Estimates, from a fitted model

Columns: ML-estimated average volume per atom [Å³]; ML-estimated characteristic Debye temperature [kelvin]; ML-estimated T_m [K]
PbPtC2O5 = 13.91, 230, 930
SnH = 20.6, 210, 410
Cu5GeO4 = 12.45, 260, 1282
HRb3O2 = 21.1, 180, 724
InPr3Li8Cl12O3 = 19.34, 280, 915
Ga3H10IP = 15.27, 200, 399
C6H4Fe5Mo2O4 = 10.78, 410, 1058
RuSn = 18.12, 300, 1770
Ta2MgK2O7 = 13.54, 430, 1759
SbAu = 23.3, 150, 720
Rb7ErV2GeS12 = 28.9, 190, 1103
Co6O (#162) = 10.93, 420, 1581
OsAg2F4O2 = 14.02, 150, 630
Lu0.53Gd0.47VO4 = 13.36, 400, 1958
Fe2ErIO4 (#123) = 15.22, 310, 1685
Pb6BiNO10 = 17.90, 160, 926
La5Fe2Se2 = 27.4, 190, 1296
Cd0.95Co0.05S (#186) = 24.6, 220, 1541
Cs2AgRhF6 = 17.48, 220, 1025
TbCo2C0.12Si1.88 (#139) = 14.63, 460, 1959
Cd4FeI2O4 = 19.61, 200, 1266
Fe1.92Ti1.08O4 (#227) = 11.10, 480, 1766
AuBe2KO3F2 = 13.48, 310, 1102
Tl3Se2 = 29.1, 110, 700